Approximate values from a learned model for possibly hypothetical materials (not first-principles results)

Within ML-r²SCAN, YBiGaAlO₆ in P2₁ is found to have an average linear thermal expansion coefficient at 300 K of 9 ×10⁻⁶ K⁻¹.